Estimates only: a machine-learned model predicted what each named method would give, and no value below is a calculation or measurement. Some random noise has been added.

For K(110) deposited over S at a dose of 7.6e14 cm^-2 on rock salt-type TiC(110) (remark: this method has passed no lab check, and failed one on pairs that react), the ML-predicted r2SCAN+rVV10 relaxed work of separation (impurity left on the energetically preferred surface) is 1.5 J/m2.
The impurity-modified work of separation for the Sn(100)/TiSi2(001) (C49 structure) interface with Cl at 1.30 monolayer coverage (remark: this method has passed no lab check, and failed one on pairs that react), according to ML-predicted r2SCAN+rVV10, is about 1.04 J/m2.
This section concerns a complex of one vacancy and one Al on adjoining lattice sites in silicon with an extra vanadium atom between lattice sites attached (remark: all defects neutral), whose binding energy of the added interstitial in ML-predicted HSE06 is 2.4 eV.
The ML-predicted r2SCAN segregation energy per atom (most stable interface position minus a position inside the semiconductor) for an extra H atom between lattice sites at the interface of MgPd on Si(111) (remark: an idealized interface) is -1.2 eV.
For the vanadium interstitial paired with substitutional Fe on the Si site at nearest-neighbour distance in silicon (remark: all defects neutral), the pairwise binding energy at the ML-predicted HSE06 level of theory is about 2.6 eV.
Note that the ML-predicted r2SCAN best-site segregation energy (interface minus semiconductor interior) for a single Li interstitial at the interface between ScRu and Si(111) (remark: an idealized interface) is -0.6 eV.
